# Estimates from a network trained on simulations for real and hypothetical materials

ML-r2SCAN gives a (001) slab of AlTiP in Pnma a surface energy of 1.25 J/m².

ML-r²SCAN+rVV10 with HSE06 band edges predicts that CoAl(110)/CuAlO2(01−12) has an electron injection barrier of 1.84 eV.